Machine-learning estimates, not calculations

diamond-cubic Ge, Al substituting for Ge paired with a Be interstitial by ML-predicted HSE06 (remark: shallow levels aren't counted) => position of the +1/-1 level above the VBM 0.66 eV
HfSiO4 (space group I41/amd), F on O's site next to Si on Hf's site by ML-predicted HSE06 => binding energy (positive if they attract) (Fermi level at the valence band's top) -0.07 eV
monoclinic HfO2 (space group P21/c), Fe substituting for Hf paired with Mg occupying one Hf site at nearest-neighbour distance by ML-estimated HSE06 => energy lowering upon pairing, Fe_Hf(-2) + Mg_Hf(-2) → Fe_Hf–Mg_Hf(-4) -0.73 eV
2H-MoS2 (space group P63/mmc), one Al atom in place of a host Mo atom directly beside the Na_i defect by ML-estimated HSE06 => pair binding energy (Al_Mo(-2) + Na_i(+1) → Al_Mo–Na_i(-1)) 0.95 eV
silicon, single Co interstitial as a nearest neighbour of an extra Cu atom between lattice sites by ML-estimated HSE06 (remark: shallow levels aren't counted) => transition level for +2/+1 relative to the VBM 0.55 eV
rutile SnO2, nearest-neighbor pair of N replacing an O atom and C in place of one Sn atom by ML-estimated HSE06 (remark: shallow levels aren't counted) => +2/0 charge-state transition energy above the VBM 1.54 eV
zinc-blende GaP, W at a site normally held by Ga in the first coordination shell of a vacancy left by a missing Ga atom by estimated HSE06 (remark: shallow levels aren't counted) => transition level below conduction band (+1/0) 1.87 eV
cuprite Cu2O, first-neighbour pair formed by substitutional P on the O site and one Be atom in an interstitial position by ML-predicted HSE06 => binding energy with the Fermi level at the valence band's top 0.86 eV
C (space group Fd-3m), nearest-neighbour configuration of a single Cr interstitial and Cr at an interstitial site by estimated HSE06 (remark: shallow levels aren't counted) => transition level for +2/+1 relative to the VBM 2.26 eV
fluorite CaF2, Mg_Ca substitutional defect and Sr substituting for Ca side by side by ML-predicted HSE06 (remark: shallow levels aren't counted) => location of ε(+1/0) above the valence band edge 0.96 eV
In0.5Ga0.5As, with In and Ga in alternate (001) planes (the real alloy is mostly random), S on As's site next to interstitial Co by surrogate HSE06 => Fermi-level-dependent binding energy at the valence band's top -0.38 eV
gallium nitride (GaN), vanadium interstitial defect paired with a Be atom occupying a Ga lattice site by ML-predicted HSE (remark: shallow levels aren't counted) => (0/+1) donor level above the valence band 2.61 eV
bixbyite In2O3 (space group Ia-3), nearest-neighbour configuration of a single H interstitial and one As atom in place of a host O atom by ML-predicted HSE06 => binding energy (positive if they attract) (As_O(+1) + H_i(+1) → As_O–H_i(+2)) 0.1 eV
3C-SiC (space group F-43m), one In atom in place of a host C atom as a nearest neighbour of In at a site normally held by C by ML-estimated HSE06 (remark: shallow levels aren't counted) => thermodynamic +2/+1 level above the valence band 0.71 eV
α-quartz SiO2, Ca_Si substitutional defect directly beside a single C atom replacing O by ML-HSE06 (remark: shallow levels aren't counted) => thermodynamic 0/-1 level above the valence band 4.6 eV
rhombohedral LaAlO3, nearest-neighbor pair of an extra, interstitial F atom and In replacing an Al atom by ML-predicted HSE06 => binding energy (Fermi level at mid-gap) 0.28 eV